A fitted model's guesses for materials that may not exist:

Hf5ZrC5 (C2/m) by ML-r²SCAN => Debye temperature θD 510 K
Mg2FeGa (P-6m2) by ML-r²SCAN => Debye temperature θD 399 K
Hf3RhCu2Pt3 (P-62m) by ML-r²SCAN => Debye temperature θD 281 K
DyCrPb (P6_3mc) by ML-r²SCAN => Debye temperature θD 238 K
ZnFeAs2O4 (P63/mmc) by ML-r²SCAN => Debye temperature θD 351 K
Ce2ScHfAs4 (P2/m) by ML-r²SCAN => Debye temperature θD 326 K
C13H13AgBi2O2S (P-1) by ML-r2SCAN+rVV10 => Debye temperature θD 223 K
Ta2ReAl3 (Cm) by ML-r²SCAN => Debye temperature θD 395 K
Sc12Co6Te (Im-3) by ML-r²SCAN => Debye temperature θD 339 K
Hf8Pd3Ru2Pt3 (P4/mmm) by ML-r²SCAN => Debye temperature θD 224 K
NaTlCo2F6 (Im-3) by ML-r2SCAN+U => Debye temperature θD 326 K
K7Sb(SO4)6 (R-3) by ML-r²SCAN => Debye temperature θD 315 K
Zn4SnGe (R-3m) by ML-r²SCAN => Debye temperature θD 223 K
BaAg6N2 (C2/m) by ML-r²SCAN => Debye temperature θD 201 K
Sc4CoAg2Ga (R-3m) by ML-r²SCAN => Debye temperature θD 326 K
WPt3 (Pmm2) by ML-r²SCAN => Debye temperature θD 314 K
Hf2Rh3Ga (P-3m1) by ML-r²SCAN => Debye temperature θD 176 K
ScZn7Pd8Pt4Se2 (P4/mmm) by ML-r²SCAN => Debye temperature θD 270 K
Mg7Ge2O8(OH)6 (P6_3) by ML-r²SCAN => Debye temperature θD 676 K
AlYNi2 (Amm2) by ML-r²SCAN => Debye temperature θD 336 K
VAl (P2_13) by ML-r²SCAN => Debye temperature θD 543 K
CsRbSrIn4Se9 (P-1) by ML-r2SCAN+rVV10 => Debye temperature θD 162 K
NiGaP3Se8 (Pmmn) by ML-r²SCAN => Debye temperature θD 192 K
Cs4PbO4 (P2_1/c) by ML-r2SCAN+rVV10 => Debye temperature θD 146 K
In2AsSe (P4/mmm) by ML-r2SCAN+rVV10 => Debye temperature θD 275 K
Ca3La6Co4Si7C3 (I-43m) by ML-r²SCAN => Debye temperature θD 371 K
ScNiIr6 (Fm-3m) by ML-r²SCAN => Debye temperature θD 397 K
RbErO2 (P3m1) by ML-r2SCAN+rVV10 => Debye temperature θD 341 K
ordered Co3In0.5Ga0.5 (P4/mmm) by ML-r²SCAN => Debye temperature θD 380 K
Sc2NiSi3 (Fmmm) by ML-r²SCAN => Debye temperature θD 572 K
Zn3In13 (P4/mmm) by ML-r²SCAN => Debye temperature θD 107 K
Hf3As4 (I-43d) by ML-r2SCAN+rVV10 => Debye temperature θD 314 K